Crystal, Space group, Method, Result
Ti2MnCr3P4, P3m1, ML-DFT-r2SCAN, permittivity at 633 nm (ε2) 21.7
Fm-3m NaI(110) on Immm Rb2PtS2(011), -, ML-r2SCAN+rVV10 with HSE06 band edges, conduction offset (film less substrate) 0.41 eV